Au2ZnSiS4 (I-4, #82) by ML-r2SCAN+rVV10 → isotopically pure average lattice thermal conductivity at 300 K (r2SCAN, BTE) 0.42 W/m·K
Cu2O(SO4) (I41/amd, #141), at 300 K by ML-r2SCAN+U → lattice thermal conductivity κ_pure of isotopically pure material 1.96 W/m·K
CsCuGeO3 (P2221, #17) by ML-r²SCAN → isotopically pure average lattice thermal conductivity at 300 K (r2SCAN, BTE) 1.01 W/m·K
PdZnF6 (R-3, #148), at 300 K by ML-r²SCAN → lattice thermal conductivity κ_pure of isotopically pure material 7.6 W/m·K